{"compound": "ScBO3", "space_group": "Pnma", "method": "ML-DFT-r2SCAN", "electronic polarisability [Å³ per formula unit]": 5.41}
{"compound": "rhombohedral Bi (0001)/cubic BeS (110)", "method": "ML-r2SCAN+rVV10", "shortest distance across [Å]": 3.36}